{"compound": "crystalline V3Zr on amorphous ZrO2 with 4.5 O/nm² between them", "method": "ML-r²SCAN", "remark": "a learned potential made the glass; this method failed a lab check", "metal gate effective work function [eV]": 3.55}
{"compound": "crystalline Hf3TaC4/HfO2 interface", "method": "ML-r²SCAN", "remark": "a learned potential made the glass; this method failed a lab check", "metal gate effective work function [eV]": 4.08}